ML estimates for known or invented materials.

monolayer BiOCl on Ca2N by ML-r2SCAN+rVV10 => unrelaxed W_sep 2.1 J/m^2
Rb10WAs14O3SIr2 (space group P1) by ML-GW (G0W0 from HSE06) => estimated VBM–CBM gap 2.1 eV
cubic Au6 In3 Pt4 Zr3 (space group Fm-3m) by ML-r2SCAN, from the Fermi surface => mean intraband plasma frequency 3.3 eV
Si3N4 (space group P63/m), P on N's site by ML-HSE06 (remark: further charges may be stable) => (-1/0) acceptor level above the valence band 4.9 eV
monoclinic Cu1 Ta1 Te3 (space group P2/m) by ML-r2SCAN => B0 28 GPa
cubic Na15 Si4 (space group I-43d) by ML-r2SCAN => B0 17 GPa
tetragonal Ag9 In2 Na1(310) surface (space group I4_1/amd) by ML-r2SCAN => specific surface energy 0.8 J/m^2
1L-GeS supported on RuO2(110) by ML-r2SCAN+rVV10 with HSE06 band edges (remark: this method failed a lab check) => electron Schottky barrier 1.5 eV
tetragonal Mg1 Pd2 Sb2 Ti1 (space group I-42d), neutral missing Ti atom (V_Ti), titanium-rich environment by ML-r2SCAN => formation energy E_f 2.1 eV
cubic Ag3 Nb1 S4 (space group P-43m), Sn-for-S substitution (Sn_S), growth conditions giving the lowest defect formation energy by ML-r2SCAN+rVV10 with HSE06 band edges (remark: further charges may be stable) => formation energy ΔEf with the Fermi level at the center of the bandgap 3.3 eV
Cu3Au(111) in contact with Nb2O5(100) (B-type pentoxide type) by ML-r2SCAN+rVV10 (remark: this method failed a lab check) => interfacial cleavage energy 0.8 J/m^2
Sc3WN5 (space group P-1) by ML-HSE06 => clamped-ion dielectric permittivity ε(∞) 7.7
orthorhombic ZnGeN2(010)/cubic Cs2GeF6(111) interface by ML-r2SCAN+rVV10 (remark: this method failed a lab check) => work of separation (WoS) 0.3 J/m^2
Bi(0001) in contact with LiTaO3(10−10) (lithium niobate type) by ML-r2SCAN+rVV10 (remark: this method failed a lab check) => interfacial cleavage energy 0.3 J/m^2
orthorhombic C1 Lu1 Pt1 Y2(010) surface (space group Cmcm) by ML-r2SCAN => specific surface energy 1.1 J/m^2
rhombohedral BaTiF6(11-20) on top of cubic HfO2(111), coincidence cell 2 by ML-r2SCAN+rVV10 with HSE06 band edges => VBO (film relative to the substrate) -3.2 eV
trigonal Al1 Ge1 H1 Sr1 (space group P3m1) by ML-r2SCAN => modulus of rigidity 44 GPa
PtPb4/Ge(100) interface by ML-r2SCAN => interfacial energy γ 0.6 J/m^2
rhombohedral Bi2 Mg1 Se4 (space group R-3m), Ti-for-Mg substitution (Ti_Mg) by ML-HSE06 (remark: further charges may be stable) => (-1/0) acceptor level above the valence band 1.3 eV
a-Nb63B27Hf10 by ML-r2SCAN (remark: a learned potential made the glass) => formation energy -0.2 eV/atom
La0.5Y0.5ScO3/KTa0.5Nb0.5O3 heterojunction on Sr0.5Ca0.5HfO3(001) by an ML model of a dielectric-dependent hybrid + SOC (remark: this method failed a lab check) => VBO (first layer relative to the second layer) -0.2 eV
non-crystalline 90.7ZrO2–9.3Ta2O5 (mol%) by ML-r2SCAN+rVV10 (remark: a learned potential made the glass) => formation energy -3.6 eV/atom
Pt5Nb3O12 (space group R-3), (01-12) surface by ML-r2SCAN => specific surface energy 0.9 J/m^2
monolayer PdSe2 on Ga(010) by ML-r2SCAN+rVV10 with HSE06 band edges (remark: this method failed a lab check) => electron Schottky barrier 0.9 eV